Output of a DFT surrogate:

When an AlAs1−xSbx (x = 0.375)/In0.5Al0.3125Ga0.1875As heterostructure, coherently strained to (001)-oriented In0.625Al0.375As is calculated with ML-HSE06 + SOC (remark: this method failed a lab check), the conduction band discontinuity ΔEc (positive if higher in In0.5Al0.3125Ga0.1875As) is -0.5 eV.
We ran ML-HSE06 + SOC on an InxGa1−xAs (x = 0.1875)/AlxGa1−xP (x = 0.6875) heterostructure, coherently strained to (110)-oriented Ge (remark: this method failed a lab check) and found that its conduction band discontinuity ΔEc (positive if higher in Al0.6875Ga0.3125P) is 0.1 eV.
When a ZnxCd1−xTe (x = 0.1875)/CdxMg1−xTe (x = 0.6875) heterostructure, coherently strained to (110)-oriented CdTe is calculated with ML-HSE06 + SOC (remark: this method failed a lab check), the conduction band discontinuity ΔEc (positive if higher in Cd0.6875Mg0.3125Te) is 0.3 eV.
When an AlAs1−xSbx (x = 0.0625)/InP heterostructure, coherently strained to (001)-oriented InP is calculated with ML-HSE06 + SOC (remark: this method failed a lab check), the conduction band discontinuity ΔEc (positive if higher in InP) is -0.3 eV.